Machine-learning estimates for materials that may not exist (not first-principles results):

Sn₁₂Te₈₈ glass by ML-r²SCAN with HSE06's shift (remark: a learned potential made the glass; this method failed a lab check) => predicted Tauc gap 0.30 eV
amorphous La93Si7 oxide by ML-r²SCAN with HSE06's shift (remark: a learned potential made the glass; this method failed a lab check) => predicted Tauc gap 4.98 eV
Sn₈Te₆₁Se₃₁ glass by ML-r²SCAN with HSE06's shift (remark: a learned potential made the glass; this method failed a lab check) => predicted Tauc gap 0.57 eV
49.3TiO₂-16.7B₂O₃-16.7Al₂O₃-17.3SiO₂ glass (mol%) by ML-r²SCAN with HSE06's shift (remark: a learned potential made the glass; this method failed a lab check) => predicted Tauc gap 4.34 eV